Calculated results with some random noise added

[approximate HSE06] monoclinic HfO₂ (space group P2₁/c, No. 14), hydrogen–carbon complex (Hᵢ–C_O): binding energy of the complex for neutral pair from neutral constituents (energy cost of separating the pair) = 3.85 eV
[approximate HSE06] alpha-quartz SiO2 (space group P3221), Al on Si's site next to F on O's site: binding energy of the complex for (Al_Si-F_O)⁰ formed from Al_Si⁻ + F_O⁺ (energy cost of separating the pair) = 1.77 eV
[approximate HSE06] corundum (Al₂O₃), carbon–carbon complex (C_O–C_O) (remark: C_O–C_O(-4) may not be converged; a level of C_O–C_O may be missing): binding energy of the complex for (C_O-C_O)⁴⁻ formed from C_O²⁻ + C_O²⁻ (energy cost of separating the pair) = -0.92 eV
[approximate HSE06] ordered Hf₀.₅Zr₀.₅O₂ (space group Pc, No. 7), strontium–fluorine complex (Sr_Hf–F_O), ordered arrangement of the alloy atoms (remark: the host may rearrange around F_O–Sr_Hf(+1)): binding energy of the complex for (F_O-Sr_Hf)⁺ formed from F_O⁺ + Sr_Hf⁰ (energy cost of separating the pair) = 0.68 eV
[approximate HSE06] 4H-SiC, carbon–phosphorus complex (Cᵢ–P_Si): binding energy of the complex for (P_Si-Cᵢ)⁻ formed from P_Si⁺ + Cᵢ²⁻ (energy cost of separating the pair) = 2.1 eV
[approximate HSE06] β-Ga₂O₃ (space group C2/m, No. 12), hydrogen–beryllium complex (Hᵢ–Be_Ga): binding energy of the complex for (Be_Ga-Hᵢ)⁰ formed from Be_Ga⁻ + Hᵢ⁺ (energy cost of separating the pair) = 1.31 eV
[approximate HSE06] hexagonal BN, silicon–silicon complex (Si_B–Si_B): binding energy of the complex for E_F at midgap (energy cost of separating the pair) = -0.13 eV
[approximate HSE06] diamond cubic Si (space group Fd3̄m, No. 227), oxygen–tin complex (Oᵢ–Sn_Si): binding energy of the complex for (Sn_Si-Oᵢ)⁰ formed from Sn_Si⁰ + Oᵢ⁰ (energy cost of separating the pair) = -0.23 eV
[approximate HSE06] monoclinic ZrO2 (space group P21/c), F on O's site next to Ti on Zr's site: binding energy of the complex for (F_O-Ti_Zr)⁺ formed from F_O⁺ + Ti_Zr⁰ (energy cost of separating the pair) = 0.41 eV